Estimates, from a fitted model

compound | ML-estimated formation enthalpy [eV/atom]
TbSbTe, -1.3
CsK2MnF5, -3.0
Si2NiO5, -2.6
InGe5, 0.05
Ge0.93B0.07, 0.04
Ag2HfTeO6, -1.7
Cd2Ge, 0.01
Rb2NdAgCl6, -2.1
Ge3P4, -0.09
Ga2Hg, -0.02
TiS3As2O16, -1.7
CeBrO, -3.3
TlAsS, -0.23
YbMgAg4, -0.23
CMo, -0.19
Ta2TeO7, -2.5
LiPt3 (P4/mmm), -0.35
Ho2Se, -1.4
LuOF (P4/nmm), -4.2
PSiO4, -2.7
Ca3NbAgSnO4, -2.3
Y5Si4, -0.9
TbBrS, -2.3
TmNa10Ni3H19, -0.28